Ge2Nb2N5 (P63/mmc) by ML-r2SCAN → light transmittance τ_v of a 10 nm layer 58.5 %
intermetallic SrY2Sn2 (I4/mmm) by ML-r2SCAN → light transmittance τ_v of a 10 nm layer 29.4 %
Zr2Ni3CuIn2 (R-3) by ML-r2SCAN → light transmittance τ_v of a 10 nm layer 24.2 %
intermetallic La2Ce2Ga6Rh7 (P-6) by ML-r2SCAN → light transmittance τ_v of a 10 nm layer 22.9 %
RhSr6Pt (P4/mmm) by ML-r2SCAN → light transmittance τ_v of a 10 nm layer 47.1 %
Gd6N5S (C2/m) by ML-r2SCAN → light transmittance τ_v of a 10 nm layer 80.8 %
CaNdMgNi6Ir (P63mc) by ML-r2SCAN → light transmittance τ_v of a 10 nm layer 23.6 %
YP2Ge2 (I4/mmm) by ML-r2SCAN → light transmittance τ_v of a 10 nm layer 28.2 %
Bi3Ni2Sc3Ho5P (Pm) by ML-r2SCAN → light transmittance τ_v of a 10 nm layer 32.2 %
intermetallic Sr2Cu3ZnGa4 (P-4m2) by ML-r2SCAN → light transmittance τ_v of a 10 nm layer 33.1 %
intermetallic Ca2Cu3RhZn4 (P-4m2) by ML-r2SCAN → light transmittance τ_v of a 10 nm layer 31.8 %
Ca5Pd2Sb (calcium palladium antimonide) (I4/mcm) by ML-r2SCAN → light transmittance τ_v of a 10 nm layer 43.9 %
Pt12Mg3Ge (P4/mmm) by ML-r2SCAN → light transmittance τ_v of a 10 nm layer 13.1 %
MgHf2C (magnesium hafnium carbide) (R3m) by ML-r2SCAN → light transmittance τ_v of a 10 nm layer 38.1 %
Sc3Zr3TaC8 (scandium zirconium tantalum carbide) (R-3m) by ML-r2SCAN → light transmittance τ_v of a 10 nm layer 37.2 %
intermetallic Sr4LaMg5 (P4/mmm) by ML-r2SCAN → light transmittance τ_v of a 10 nm layer 37.0 %